Machine-learning estimates for possibly hypothetical materials (not first-principles results)

Calculations on the Ag(110)–monolayer Sb2Te3 interface with ML-r2SCAN+rVV10 yield an unrelaxed work of separation W_sep of 0.87 J m-2.
With ML-r2SCAN+rVV10, we obtain for monolayer SnS on Tl(10-10) an unrelaxed work of separation W_sep of 0.45 J m-2.
With ML-r2SCAN+rVV10, we obtain for the RuO2(110)–monolayer ZrSe3 interface an unrelaxed work of separation W_sep of 0.57 J m-2.
Calculations on the Sb(01-12)–monolayer WS2 interface with ML-r2SCAN+rVV10 yield an unrelaxed work of separation W_sep of 0.35 J m-2.
With ML-r2SCAN+rVV10, we obtain for the Ni(110)–monolayer α-In2Se3 (tetrahedral In down) interface an unrelaxed work of separation W_sep of 2.93 J m-2.
With ML-r2SCAN+rVV10, we obtain for the TiN(100)–monolayer α-In2Se3 (tetrahedral In down) interface an unrelaxed work of separation W_sep of 0.57 J m-2.
Calculations on the Sn(100)–monolayer PtS2 interface with ML-r2SCAN+rVV10 yield an unrelaxed work of separation W_sep of 0.49 J m-2.
Calculations on the Re(10-10)–monolayer h-BN interface with ML-r2SCAN+rVV10 yield an unrelaxed work of separation W_sep of 0.72 J m-2.
Calculations on the TiSe2–monolayer GaTe interface with ML-r2SCAN+rVV10 yield an unrelaxed work of separation W_sep of 0.25 J m-2.
Calculations on the Ag(110)–monolayer SnSe interface with ML-r2SCAN+rVV10 yield an unrelaxed work of separation W_sep of 0.95 J m-2.
Calculations on monolayer arsenene on Cu(111) with ML-r2SCAN+rVV10 yield an unrelaxed work of separation W_sep of 1.22 J m-2.
With ML-r2SCAN+rVV10, we obtain for monolayer GeS on IrO2(110) an unrelaxed work of separation W_sep of 2.77 J m-2.
With ML-r2SCAN+rVV10, we obtain for the Pd(111)–monolayer PbI2 interface an unrelaxed work of separation W_sep of 1.11 J m-2.
With ML-r2SCAN+rVV10, we obtain for the Pd(110)–monolayer phosphorene interface an unrelaxed work of separation W_sep of 3.29 J m-2.
With ML-r2SCAN+rVV10, we obtain for the Cd(10-10)–monolayer PtTe2 interface an unrelaxed work of separation W_sep of 0.52 J m-2.
Calculations on the Au(100)–monolayer ZrSe3 interface with ML-r2SCAN+rVV10 yield an unrelaxed work of separation W_sep of 1.02 J m-2.